ML-r2SCAN with HSE06 band edges predicts that Sc on La's site in Ca2LaNbO6 (Pc) (remark: further charges may be stable) has an acceptor ionization energy (-/0) of 4.8 eV.

ML-r2SCAN+rVV10 with HSE06 band edges predicts that S on W's site in WS2 (P63/mmc) (remark: further charges may be stable) has an acceptor ionization energy (-/0) of 0.9 eV.

ML-HSE06 predicts that Ti on the Nb site (Ti_Nb) in Bi7Nb3O18 (P1) (remark: further charges may be stable) has an acceptor ionization energy (-/0) of 0.5 eV.

ML-DD-RSH-CAM gives a vacant O site (Va_O) in Na2HfCe2O7 (P-1) (remark: further charges may be stable) an acceptor ionization energy (-/0) of 4.9 eV.

ML-r2SCAN+rVV10 with HSE06 band edges predicts that N on the S site (N_S) in InSiS3 (C2/m) (remark: further charges may be stable) has an acceptor ionization energy (-/0) of 0.6 eV.

ML-HSE06 gives Rb on the Ba site (Rb_Ba) in BaSc2Te4 (Pnma) (remark: further charges may be stable) an acceptor ionization energy (-/0) of 0.0 eV.

ML-DD-RSH-CAM predicts that Sb on the Te site (Sb_Te) in HfSn6Te8 (R-3) (remark: further charges may be stable) has an acceptor ionization energy (-/0) of 0.0 eV.

ML-r2SCAN with HSE06 band edges gives Mg on Ga's site in GaAlO3 (Pna21) (remark: further charges may be stable) an acceptor ionization energy (-/0) of 1.8 eV.